Surrogate-model predictions

Calculations on V$_2$C(111) deposited on TiAlN$_2$(001) [rock salt (100)] with ML-r²SCAN+rVV10 yield a work of interfacial separation of 4.04 J/m2.